# Estimates from a network trained on simulations for materials that may not exist (not calculations)

[ML-r2SCAN+rVV10] I4/mcm Ta2Si(101) on P21/c TlAsS2(001) (remark: this method failed a lab check): W_sep = 2.6 J/m2